Machine-learning estimates, not calculations

monoclinic HfO2 [P21/c], P on O's site next to Zr on Hf's site by ML-HSE (remark: shallow levels aren't counted) → (+1/-1) charge transition level above the VBM 2.46 eV
4H-SiC, C_Si-Ga_C associate by surrogate HSE (remark: shallow levels aren't counted) → (+2/+1) charge transition level above the VBM 0.27 eV
ordered Hf0.5Zr0.5O2 [Pc, monoclinic], Sc_Zr-O_i associate, alloy with ordered site occupancy by surrogate HSE (remark: shallow levels aren't counted) → (+1/-1) charge transition level above the VBM 1.22 eV
α-Al2O3 [R-3c, rhombohedral], In_Al-Mo_Al associate by ML-HSE (remark: shallow levels aren't counted) → (+3/+2) charge transition level above the VBM 1.61 eV
Si, Cr_Si-Se_Si associate by ML-HSE (remark: shallow levels aren't counted) → (+1/0) charge transition level above the VBM 0.89 eV